Machine-learning estimates, not calculations

ML-r2SCAN+rVV10 gives Cmcm CaAg(111) on P63/mmc Ti2AlN(0001) an interface separation energy of 2.42 J m⁻².